a-Zn$_{0.9}$Zr$_{0.1}$O$_{1.1}$/Ge | ML-r2SCAN with hybrid band edges (remark: a learned potential made the glass; this method failed a lab check) | electron barrier: 0.35 eV
a-Si$_{0.8}$Er$_{0.2}$O$_{1.9}$/GaN | ML-r2SCAN with hybrid band edges (remark: a learned potential made the glass; this method failed a lab check; 4f levels left out) | electron barrier: 3.55 eV
a-Sr$_{0.6}$La$_{0.4}$O$_{1.2}$/4H-SiC | ML-r2SCAN with hybrid band edges (remark: a learned potential made the glass; this method failed a lab check) | electron barrier: -0.47 eV
amorphous Lu0.5La0.5O0.91N0.39 on GaN | ML-r2SCAN with hybrid band edges (remark: a learned potential made the glass; this method failed a lab check) | electron barrier: 0.81 eV
a-Ge$_{0.9}$Zn$_{0.1}$O$_{1.9}$/GaN | ML-r2SCAN with hybrid band edges (remark: a learned potential made the glass; this method failed a lab check) | electron barrier: 0.83 eV
amorphous P0.8Sc0.2O2.3 on 4H-SiC | ML-r2SCAN with hybrid band edges (remark: a learned potential made the glass; this method failed a lab check) | electron barrier: 4.20 eV
a-P$_{0.6}$Mg$_{0.4}$O$_{1.9}$/4H-SiC | ML-r2SCAN with hybrid band edges (remark: a learned potential made the glass; this method failed a lab check) | electron barrier: 3.59 eV
a-Sm$_{0.7}$Al$_{0.3}$O$_{1.5}$/InP | ML-r2SCAN with hybrid band edges (remark: a learned potential made the glass; this method failed a lab check; 4f levels left out) | electron barrier: 2.51 eV
a-Si$_{0.8}$Ge$_{0.2}$O$_{2}$/single-layer MoSe$_{2}$ | ML-r2SCAN with hybrid band edges (remark: a learned potential made the glass; this method failed a lab check) | electron barrier: 2.03 eV
amorphous Zr0.8Nb0.2O2.1 on monolayer WSe2 | ML-r2SCAN with hybrid band edges (remark: a learned potential made the glass; this method failed a lab check) | electron barrier: 0.50 eV
a-Sr$_{0.8}$Hf$_{0.2}$O$_{1.2}$/3C-SiC | ML-r2SCAN with hybrid band edges (remark: a learned potential made the glass; this method failed a lab check) | electron barrier: 2.30 eV
a-ZrO$_{1.45}$N$_{0.36}$/3C-SiC | ML-r2SCAN with hybrid band edges (remark: a learned potential made the glass; this method failed a lab check) | electron barrier: 1.44 eV
a-Dy$_{0.7}$Zn$_{0.3}$O$_{1.35}$/4H-SiC | ML-r2SCAN with hybrid band edges (remark: a learned potential made the glass; this method failed a lab check; 4f levels left out) | electron barrier: -0.59 eV
amorphous Sc0.7B0.3O1.5 on GaAs | ML-r2SCAN with hybrid band edges (remark: a learned potential made the glass; this method failed a lab check) | electron barrier: 2.42 eV
a-Ho$_{2}$Ti$_{2}$O$_{7}$/single-layer MoS$_{2}$ | ML-r2SCAN with hybrid band edges (remark: a learned potential made the glass; this method failed a lab check; 4f levels left out) | electron barrier: 2.04 eV
a-CaO/InP | ML-r2SCAN with hybrid band edges (remark: a learned potential made the glass; this method failed a lab check) | electron barrier: 1.96 eV
a-Ti$_{0.9}$In$_{0.1}$O$_{1.95}$/single-layer MoSe$_{2}$ | ML-r2SCAN with hybrid band edges (remark: a learned potential made the glass; this method failed a lab check) | electron barrier: 0.06 eV
a-Ta$_{0.5}$Al$_{0.5}$O$_{1.22}$N$_{0.52}$/4H-SiC | ML-r2SCAN with hybrid band edges (remark: a learned potential made the glass; this method failed a lab check) | electron barrier: -0.06 eV
a-B$_{0.7}$Nd$_{0.3}$O$_{1.5}$/4H-SiC | ML-r2SCAN with hybrid band edges (remark: a learned potential made the glass; this method failed a lab check; 4f levels left out) | electron barrier: 1.99 eV
amorphous Hf0.7Al0.3O1.35N0.34 on InAs | ML-r2SCAN with hybrid band edges (remark: a learned potential made the glass; this method failed a lab check) | electron barrier: 3.04 eV
a-Hf$_{0.9}$Al$_{0.1}$O$_{1.95}$/GaP | ML-r2SCAN with hybrid band edges (remark: a learned potential made the glass; this method failed a lab check) | electron barrier: 1.58 eV
amorphous Hf0.9Bi0.1O1.95 on Ge | ML-r2SCAN with hybrid band edges (remark: a learned potential made the glass; this method failed a lab check) | electron barrier: 2.28 eV
amorphous Ti0.6Be0.4O1.37N0.15 on GaP | ML-r2SCAN with hybrid band edges (remark: a learned potential made the glass; this method failed a lab check) | electron barrier: 0.19 eV
a-La$_{0.6}$Al$_{0.4}$O$_{1.5}$/InGaAs$_{2}$ | ML-r2SCAN with hybrid band edges (remark: a learned potential made the glass; this method failed a lab check) | electron barrier: 2.97 eV